Estimates from a network trained on simulations for real and hypothetical materials:

We ran ML-r2SCAN meta-GGA on V6Ge2Au2S5 (space group R-3m) and found that its smallest eigenvalue of the unscreened plasma frequency tensor is 1.13 eV.
We ran ML-r2SCAN meta-GGA on Y3GaO6 (space group R-3) and found that its energy offset of the second conduction band from the first is 0.49 eV.
When ScZr2Sn (space group Cmcm) is calculated with ML-r2SCAN meta-GGA, the imaginary dielectric function ε2 (interband only) at 1 eV is 35.3.
When Fe8Pt (space group I4/mmm) is calculated with ML-r2SCAN meta-GGA, the imaginary dielectric function ε2 (interband only) at 5 eV is 5.90.